Rough figures, taken from calculations and perturbed at random

We ran approximate HSE06 on Ca on the Y site next to a Si_Y substitution in C-type Y2O3 (remark: the host may rearrange around Ca_Y–Si_Y(+2)) and found that its transition level above valence band (+2/+1) is 1.44 eV.
We ran approximate HSE06 on As on Ge's site next to interstitial O in germanium and found that its binding energy evaluated at the valence band's top is 0.14 eV.
We ran approximate r2SCAN on the +3 state of interstitial B atoms in TiO2 (rutile) and found that its migration energy (along [0 0 1]) is 0.38 eV.
We ran approximate HSE06 on the W_Hf-O_i pair in HfZrO4 in Pc (an ordered alloy) and found that its binding energy (positive if they attract) (W_Hf(+2) + O_i(-2) → W_Hf–O_i(0)) is 0.76 eV.
We ran approximate HSE06 on the first-neighbour pair formed by N at a site normally held by O and interstitial H in alpha-SnO in P4/nmm and found that its binding energy for all-neutral constituents is 1.05 eV.
We ran approximate HSE06 on Hf on Al's site next to Ti on Al's site in wurtzite AlN (remark: at or just beyond a band edge in HSE06) and found that its transition level above valence band (-1/-2) is 5.48 eV.
We ran approximate HSE06 on the B vacancy as a nearest neighbour of the H_i defect in cubic BN and found that its ε(0/-1) above the valence band maximum is 2.36 eV.
We ran approximate HSE06 on F on O's site next to N on O's site in monoclinic HfO2 (remark: F_O–N_O(+6) may not be converged) and found that its E(+6/+5) − E_VBM is 0.33 eV.